Estimates from a network trained on simulations for possibly hypothetical materials

TiSi$_{2}$(010) [Cmcm] on cubic GeTe(110) | ML-r2SCAN+rVV10 (remark: this method failed a lab check) | work of separation per unit area 1.72 J/m^2
P63/mmc Ru(0001) on I4/m Nb5Te4(110) | ML-r2SCAN+rVV10 (remark: this method failed a lab check) | work of separation per unit area 2.26 J/m^2